Approximate values from a learned model for known or invented materials (not first-principles results):

[ML-r2SCAN meta-GGA] TmVMn in Imma: plasma frequency = 2.54 eV
[ML-r2SCAN meta-GGA] MnPd2Pt8 in C2/m, #12: plasma frequency = 3.54 eV